| compound | symmetry | case | theory | formation energy [eV] |
|---|---|---|---|---|
| Li3CrN2 | Ibam | neutral Li-site vacancy (V_Li), Li-rich chemical potentials | ML-DFT-r2SCAN | 1.10 |
| SrNiGe | Pnma | neutral Ge-site vacancy (V_Ge), Ge-rich chemical potentials | ML-DFT-r2SCAN | 2.66 |
| ZnBe(SeO4)2 | P-4 | neutral O-site vacancy (V_O), O-rich chemical potentials | ML-DFT-r2SCAN | 1.48 |
| Mn3V18Fe2Co4SnGe4 | P-1 | neutral Ge-site vacancy (v_Ge), Ge-rich chemical potentials | ML-DFT-r2SCAN | 3.00 |
| Nd2Hf2O7 | Fd-3m | neutral O vacancy, O-rich | ML-DFT-r2SCAN | 6.49 |
| NaZnZr2F11 | C2/m | neutral Zr-site vacancy (V_Zr), Zr-rich chemical potentials | ML-DFT-r2SCAN | 16.49 |
| BaAgAuF6 | C2 | neutral Ag-site vacancy (V_Ag), Ag-rich chemical potentials | ML-DFT-r2SCAN | 1.11 |
| Hf2AuAl | Amm2 | neutral Al vacancy, Al-rich | ML-DFT-r2SCAN | 2.54 |